compound	space group	case	theory	remark	result
Al2Ca10Ba	Fmmm	(111) slab	ML-r2SCAN	-	surface energy per unit area 0.52 J m⁻²
InP3 on top of GaP (110)	-	-	ML-r2SCAN	-	specific interfacial energy 0.85 J m⁻²
AlGaAs2 (001) [zincblende (100)] covered by Zn2PN3 (100)	-	-	ML-r²SCAN+rVV10 with HSE06 band edges	-	hole barrier from Zn2PN3 into AlGaAs2 -1.25 eV
VInO2	Pbca	(021) slab	ML-r2SCAN	-	surface energy per unit area 0.67 J m⁻²
Mo3Ge on Ge(001)	-	-	ML-r2SCAN	-	specific interfacial energy 1.44 J m⁻²
ZnSb2Pt3Rh18	F222	-	ML-r2SCAN	-	rigidity modulus 106 GPa
TaLa3O7	C2221	La diffusion via vacancies, ion charge: 3, path: the easiest	ML-HSE06 on a learned potential's paths	-	migration barrier 1.92 eV
Rh (111)/CuAl2-type Mo2B (101)	-	-	ML-r²SCAN+rVV10	this method failed a lab check	interfacial cleavage energy 5.22 J m⁻²
glassy La0.41Al0.3Hf0.29ON0.43	-	-	ML-r²SCAN+rVV10	a learned potential made the glass	mass density (ρ) 6.51 g cm⁻³
glassy Si0.74Hf0.17Zr0.09O2	-	-	ML-r²SCAN+rVV10	a learned potential made the glass	mass density (ρ) 3.46 g cm⁻³
1L-PdS2/Bi (01-12)	-	-	ML-r²SCAN+rVV10 with HSE06 band edges	this method failed a lab check	E_c − E_F at the interface 0.46 eV
PdZnS2	Pmc21	(102) slab	ML-r2SCAN	-	surface energy per unit area 0.62 J m⁻²
ZnTiCr2	Fm-3m	(331) slab	ML-r2SCAN	-	vacuum work function 3.94 eV
Na7CaSi8O7N9	P-1	-	ML-r²SCAN+rVV10	-	rigidity modulus 63 GPa
Li2SO4	C2	-	ML-HSE06	-	high-frequency dielectric constant 2.15
Co20Ga9Nb6Mn5	I-42m	-	ML-r2SCAN	-	estimated electronic band gap 0.00 eV
Sr4CaAl9	R-3m	-	ML-r2SCAN	-	bare plasma frequency ω_pl 3.30 eV
Ga0.6875In0.3125As/Ga0.1875In0.8125As heterojunction, coherently strained to (001)-oriented InAs	-	-	ML-HSE06+SOC	this method failed a lab check	hole barrier from In0.3125Ga0.6875As into In0.8125Ga0.1875As 0.19 eV
W	Pm-3n	dilute Sr solute	ML-r2SCAN	-	impurity solution energy relative to its pure element 6.52 eV
Mg16Cu3O19	R-3	-	ML-r²SCAN+U	-	effective mass of electrons 12.3 mₑ
Fm-3m NaF(100) on R-3m SnSb2Te4(0001)	-	-	ML-r²SCAN+rVV10 with HSE06 band edges	-	hole barrier from NaF into SnSb2Te4 -3.83 eV
two-layer TaPdSe5	-	-	ML-r²SCAN+rVV10	this method failed a lab check	reversible work of separation per unit interface area 0.360 J m⁻²
amorphous MgO on monolayer WS2	-	-	ML-r²SCAN with hybrid band edges	a learned potential made the glass; this method failed a lab check	conduction-edge offset (barrier for electrons) 2.62 eV
Al2RhKTe4	C2	temperature: 300 K	ML-r²SCAN+rVV10	-	isotopically pure lattice thermal conductivity 0.96 W/(m K)
GdInO3 (10-10) contacted by Hf3Al3C5 (0001)	-	-	ML-r²SCAN+rVV10 with HSE06 band edges	this method failed a lab check; 4f levels left out	E_c − E_F at the interface 0.17 eV
Sc2AsSe	I41/amd	-	ML-r2SCAN	-	estimated electronic band gap 0.00 eV
Fe (110)/SiC (110) (zinc blende type)	-	-	ML-r²SCAN+rVV10 with HSE06 band edges	-	E_c − E_F at the interface 0.49 eV
BaMnTaN3	Pna21	-	ML-r2SCAN	-	high-frequency dielectric constant 6.60
Si/Si0.21875Ge0.78125 on Si0.5Ge0.5(001)	-	-	ML-HSE06+SOC	this method failed a lab check	hole barrier from Si into Si0.21875Ge0.78125 -0.56 eV
BaBr2 (001) covered by BaSiO3 (001), lattice match 2	-	-	ML-r²SCAN+rVV10 with HSE06 band edges	-	hole barrier from BaSiO3 into BaBr2 -0.47 eV
Nb12Li9K2RbO24	P-31m	(10-11) slab	ML-r2SCAN	-	ionisation energy 2.64 eV
glassy ZnO-doped Ga2O3 (18.2 mol% ZnO)	-	-	ML-r²SCAN+rVV10	a learned potential made the glass	energy of formation -1.97 eV per atom